Surrogate-model predictions

1. monoclinic HfO2, complex formed by B at the Hf position and Zr at the Hf position: ML-HSE06 (remark: shallow levels aren't counted) (2-/3-) defect level above the top of the valence band 5.46 eV
2. 4H-SiC, complex formed by the Cr interstitial and the Na interstitial: ML-estimated HSE06 (remark: shallow levels aren't counted) (1+/0) defect level above the top of the valence band 2.5 eV